ML estimates for real and hypothetical materials (not first-principles results):

Within ML-r2SCAN with hybrid band edges, a-Ga₀.₅Si₀.₅O₁.₀₇N₀.₄₆/Ge (remark: a learned potential made the glass; this method failed a lab check) is found to have an electron injection barrier of 1.88 eV.

Within ML-r²SCAN, a-Ga-Mg-O (cation ratio Ga:Mg = 58:42) (remark: a learned potential made the glass) is found to have a per-atom formation energy of -2.44 eV/atom.

Within ML-r²SCAN, LuAs₃O₉ [P2₁/m] (remark: without LO-TO splitting) is found to have a maximum zone-center phonon frequency (no LO-TO splitting) of 1005 cm⁻¹.

PdOs on amorphous Al2O3 with 2 O/nm² between them was studied in ML-r²SCAN (remark: a learned potential made the glass; this method failed a lab check), where its effective metal work function equals 5.10 eV.